As9P2Sc7Y4 in P1 / ML-r2SCAN meta-GGA / plasma frequency 1.8 eV
Si0.875Ge0.0625Sn0.0625/Zn0.375Mg0.625S0.1875Se0.8125, coherently strained to (001)-oriented Si0.25Ge0.75 / ML-HSE06 + spin-orbit coupling (remark: this method failed a lab check) / hole barrier from the first layer into the second 1.5 eV